Properties predicted by machine learning for real and hypothetical materials (not first-principles results):

ML-r²SCAN+U gives Li3ZnMo3O12 [C2/m, #12] a formation energy of -1.97 eV per atom.